Rough figures, taken from calculations and perturbed at random.

For the E_b for (Al_Si-V_N)⁻ from Al_Si⁻ + V_N⁰ (energy released on pairing) for an Al dopant on a Si site paired with a vacancy on the N sublattice (Al_Si–V_N) in sinoite (Si₂N₂O) (remark: Al_Si–v_N can rearrange into a lower defect; v_N(0) can rearrange into a lower defect; v_N can rearrange into a lower defect), the approximate PBE0 value is 0.66 eV.
Entry for a C dopant on an O site paired with a Si dopant on an Al site (C_O–Si_Al) in α-Al₂O₃ (R3̄c): approximate PBE0 E_b for (C_O-Si_Al)⁻ from C_O²⁻ + Si_Al⁺ (energy released on pairing) = 2.34 eV.
Density functional theory with approximate DFT (r2SCAN) puts the E_b for (As_N-Li_Ga)⁰ from As_N⁰ + Li_Ga⁰ (energy released on pairing) for an As dopant on a N site paired with a Li dopant on a Ga site (As_N–Li_Ga) in wurtzite GaN (remark: As_N–Li_Ga can rearrange into a lower defect) at about 2.05 eV.
Density functional theory with approximate hybrid DFT (HSE06) puts the E_b for (P_Ge-V_Ge)⁰ from P_Ge⁺ + V_Ge⁻ (energy released on pairing) for a P dopant on a Ge site paired with a vacancy on the Ge sublattice (P_Ge–V_Ge) in zinc blende SiGe (F4̄3m, ordered alloy structure) (remark: P_Ge–v_Ge(0) can rearrange into a lower defect; P_Ge–v_Ge can rearrange into a lower defect; v_Ge(-1) can rearrange into a lower defect) at 0.91 eV.
Next is a Hf dopant on a Si site paired with a P dopant on a Si site (Hf_Si–P_Si) in beta-Si₃N₄ (remark: some electrons of Hf_Si–P_Si(-5) may be the host's own; Hf_Si–P_Si(-5) may not be converged; some electrons of Hf_Si(-2) may be the host's own; some electrons of P_Si(-3) may be the host's own), where approximate hybrid DFT (HSE06) puts the E_b for (Hf_Si-P_Si)⁵⁻ from Hf_Si²⁻ + P_Si³⁻ (energy released on pairing) at 0.44 eV.
Property: E_b for (C_O-Ta_Hf)³⁻ from C_O²⁻ + Ta_Hf⁻ (energy released on pairing); system: a C dopant on an O site paired with a Ta dopant on a Hf site (C_O–Ta_Hf) in orthorhombic HfO₂ (Pca2₁); approximate PBE0 value: 0.63 eV.
Our approximate hybrid DFT (HSE06) estimate of the E_b for (N_S-W_Mo)⁰ from N_S⁰ + W_Mo⁰ (energy released on pairing) for a N dopant on a S site paired with a W dopant on a Mo site (N_S–W_Mo) in molybdenite (MoS₂) (P6₃/mmc) is about -0.2 eV.
For the E_b for (B_Be-B_Be)²⁻ from B_Be⁻ + B_Be⁻ (energy released on pairing) of a B dopant on a Be site paired with a B dopant on a Be site (B_Be–B_Be) in bromellite (BeO), approximate PBE0 yields about 1.0 eV.
The approximate DFT (r2SCAN) data give the E_b for (Ti_Zr-V_Zr)⁰ from Ti_Zr⁰ + V_Zr⁰ (energy released on pairing) for a Ti dopant on a Zr site paired with a vacancy on the Zr sublattice (Ti_Zr–V_Zr) in monoclinic ZrO₂ (P2₁/c) (remark: the host may rearrange around Ti_Zr–v_Zr(0); Ti_Zr–v_Zr can rearrange into a lower defect; the host may rearrange around v_Zr(0); v_Zr can rearrange into a lower defect) as 0.40 eV.
In the case of a Hf dopant on an In site paired with a Zn dopant on an In site (Hf_In–Zn_In) in bixbyite In₂O₃, the E_b for (Hf_In-Zn_In)⁺ from Hf_In⁺ + Zn_In⁰ (energy released on pairing) from approximate DFT (r2SCAN) is 0.5 eV.
The table lists the approximate DFT (r2SCAN) E_b for (Ga_Si-Mg_Si)⁰ from Ga_Si⁰ + Mg_Si⁰ (energy released on pairing) for a Ga dopant on a Si site paired with a Mg dopant on a Si site (Ga_Si–Mg_Si) in α-quartz SiO₂ (P3₂21) (remark: the host may rearrange around Mg_Si(0)) as 1.75 eV.
For the E_b for Fermi level in the middle of the gap (energy released on pairing) for a F dopant on an O site paired with a vacancy on the O sublattice (F_O–V_O) in tetragonal HfSiO₄ (I4₁/amd), the approximate hybrid DFT (HSE06) value is about 0.54 eV.
